Crystal & Space group & Case & Functional & Remark & Result \\
\hline
CdSb2 & I4122 & - & ML-r2SCAN+rVV10 and r2SCAN & - & average energy of the polar longitudinal-optic modes 13 meV \\
PdPtRh9 & C2/m & - & ML-r2SCAN & - & net spin moment 0.01 μB/atom \\
tetragonal TiAl3(112)/cubic C(100) interface & - & - & ML-r2SCAN+rVV10 with HSE06 band edges & this method failed a lab check & p-SBH 1.1 eV \\
La4Ga9Fe3Ni4 & P4/mmm & - & ML-r2SCAN & - & longitudinal wave velocity 4.5 km s⁻¹ \\
Cu5O4 & P2/m & - & ML-r2SCAN+U & - & volume magnetization μ0M 0.00 T \\
Mg2SiO4 & Imma & - & ML-r2SCAN & - & first-moment Debye temperature 916 K \\
V15RhB16 & Pmm2 & - & ML-r2SCAN & - & average interband contribution to Im(ε) in the 800–2500 nm range 46 \\
LiSbPb2Se3S4 & Cmm2 & - & ML-r2SCAN+rVV10 shifted to the HSE06 gap & - & optical absorption edge at 1 μm⁻¹ (direct transitions only) 1.4 eV \\
NaCO2F & P21/m & - & ML-r2SCAN shifted to the HSE06 gap & - & optical absorption edge at 1 μm⁻¹ (direct transitions only) 7.9 eV \\
Mg3Al6In2 & C2/m & - & ML-r2SCAN & - & reflectance at a wavelength of 633 nm 85 % \\
YMnOsSi2 & I-4m2 & - & ML-r2SCAN & - & stiffness coefficient c44 104 GPa \\
Cu3Zn2Au2 & R-3m & - & ML-r2SCAN & - & wavelength of the dip in R(λ) 432 nm \\
Na3TaI2F6 & P4/mbm & - & ML-r2SCAN with spin–orbit coupling & - & linear-in-k valence-band spin-splitting parameter 0.000 eV Å \\
KSrGeP2 & P-1 & - & ML-r2SCAN+rVV10 & - & electron DOS mass mde 1.1 m₀ \\
LiZr2Cl6 & P1 & - & ML-r2SCAN+U & - & net spin moment 0.00 μB/atom \\
W(TeO3)2 & P21/c & Te vacancy, in the growth that favours it most & ML-r2SCAN with HSE06 band edges & further charges may be stable & ΔEf(q = 0) with the Fermi energy at the VBM 4.1 eV \\
La5InAu5 & P4/nbm & - & ML-r2SCAN & - & total solar absorptance of an opaque surface 38 % \\
barium magnesium fluoride(100) slab & Cmcm & from the bulk band edges & ML-r2SCAN & - & CBM depth below vacuum -0.6 eV \\
ZnV2O6 & P-31m & - & ML-r2SCAN shifted to the HSE06 gap & - & direct contribution to the absorption coefficient at 589 nm 0 per μm \\
CaLaAuO3 & Cmcm & - & ML-r2SCAN & - & energy distance from the lowest conduction band to the next 0.4 eV \\
Y3IrPb3Ge2 & P-62m & - & ML-r2SCAN & - & imaginary part of the dielectric function at 633 nm 22 \\
CaAl4S7 & Pmn21 & - & ML-r2SCAN & - & longitudinal wave velocity 4.5 km s⁻¹ \\
Sc6PdGa2 & P-62m & - & ML-r2SCAN & - & Debye temperature (ΘD) 358 K \\
SrZnCl4 & Cmcm & - & ML-r2SCAN+U shifted to the HSE06 gap & - & long-wavelength Δn 0.04 \\